A fitted model's guesses for known or invented materials

BaAlBO4 [Pnma, #62] was studied in ML-HSE06, where its predicted electronic band gap equals 6.17 eV.
Within ML-r2SCAN+rVV10, Au(111) in contact with SrO(001) (rock salt type) (remark: this method failed a lab check) is found to have an ideal work of separation of 0.84 J m-2.
a-In0.85Ba0.1W0.05O1.206N0.213 was studied in ML-r2SCAN with HSE06's shift (remark: a learned potential made the glass; this method failed a lab check), where its predicted Tauc gap energy E_T equals 2.25 eV.
Within ML-r2SCAN+rVV10, C19N16O [Cc, #9] is found to have a formation enthalpy of 0.26 eV per atom.